Machine-learning estimates (not simulated directly):

interface between ScH2 and Si(110), with interfacial Ag / ML-r²SCAN / energy per unit interface area: 0.80 J m⁻²
a-HfO2 with a crystalline W3AlC4 overlayer, interfacial oxygen 7 nm⁻² / ML-r²SCAN (remark: a learned potential made the glass) / W_sep (unrelaxed): 3.02 J m⁻²
Eu4As2O (I4/mmm, #139) / ML-r²SCAN+rVV10 (remark: without LO-TO splitting) / highest phonon wavenumber at q = 0 (without LO–TO splitting): 340 cm^-1
Mn4FeGe (Cmmm, #65) / ML-r²SCAN / bulk modulus: 98 GPa
a-HfO2 with a largely disordered Pb3Rh overlayer, interfacial oxygen 7 nm⁻² / ML-r²SCAN (remark: a learned potential made the glass; this method failed a lab check) / WF_eff: 4.96 eV
non-crystalline 72SiO2-28ZrO2 (mol%) / ML-r²SCAN (remark: a learned potential made the glass) / static dielectric constant ε0: 6.49
V3O6(SbO4) (P-4m2, #115), (001) facet, from the bulk band edges / ML-r²SCAN+rVV10 / IP: 7.89 eV
Zn4TeO3 (P-43m), (210) surface / ML-r²SCAN / Ead of N using r²SCAN: 1.81 eV
amorphous Ga14Ge8S62Se16 / ML-r²SCAN+rVV10 (remark: a learned potential made the glass) / energy of formation ΔEf: -0.22 eV per atom
Sr3Y2Cu2PtO10 (C2/m, #12) / ML-r²SCAN / orientation-averaged linear expansion coefficient α(300 K): 10.5 ppm/°C
Si2PSe (R-3m, #166) / ML-r²SCAN+rVV10 / plasma energy: 4.12 eV
K4Sc3InS8 (R-3m) / ML-HSE / predicted band-gap energy: 2.30 eV